## Nb3Te on InGaAs2(001)
ML-r²SCAN results
specific interfacial energy: 0.3 J m⁻²

## orthorhombic copper hafnium tin oxide CuHfSnO5 (Cmc21, No. 36), neutral missing O atom, O-rich
ML-r²SCAN results
E_form: 3.3 eV

## rhombohedral yttrium beryllium antimonide YBe3Sb3 (R-3, No. 148)
ML-r2SCAN+rVV10 results
shear modulus μ: 36 GPa

## rhombohedral tin zirconium telluride Sn2ZrTe4 (R-3m, No. 166)
ML-DFT-LDA results
enthalpy of formation: -0.5 eV atom⁻¹